README: all listed values are machine-learned estimates of what the stated method would give and should not be cited as calculations or measurements. Some random noise has been added.

The ML-estimated r²SCAN best-site segregation energy for the aluminum interstitial at the SiGe(110) face beneath a layer of Li (remark: an idealized interface) is about -1.9 eV.
In the ML-estimated r2SCAN+rVV10 description of the interface between Sn(100) and Mo-terminated CuAl2-type Mo2B(001) containing 0.20 ML of carbon (remark: this method has passed no lab check, and failed one on pairs that react), the work of separation after relaxation is 2.68 J m-2.
Using ML-estimated HSE, we find that the binding energy (separated minus paired, all defects neutral) for a defect pair in ML WS2 with hydrogen occupying one S site next to an extra chromium atom on the monolayer is 2.6 eV.
[ML-estimated r²SCAN] The relaxed separation energy per unit area for the W(110)/rock salt-type TiN(001) interface after the addition of 12.1 atoms/nm² of titanium (remark: not checked against measurements) is 2.9 J m-2.
The value we adopt for the ML-estimated r²SCAN segregation energy (energy change on moving the dopant from inside the semiconductor to its most stable interface site) of one sodium atom in an interstitial position at an interface site in the a-Zr0.9Y0.1O1.95/Si(100) stack (remark: an idealized interface; a learned potential made the glass) is -2.7 eV.
The binding energy Eb for neutral defects (> 0 is attractive) for a complex of Si replacing O and the Cu self-interstitial (Si_O–Cu_i) in cuprite Cu2O, according to ML-estimated HSE, is 1.7 eV.
For the best-site segregation energy of the tungsten interstitial at the plane of contact between Na and Si(110) (remark: an idealized interface), ML-estimated r²SCAN yields about -2.0 eV.
Question: For a substitutional gallium atom at the junction of Mo and Ge(100) (remark: an idealized interface), what is the interfacial segregation energy in ML-estimated r²SCAN? Answer: -0.62 eV.
